## chromium antimony triselenide in Pnma, orthorhombic
ML-r2SCAN meta-GGA results
static permittivity: 31.9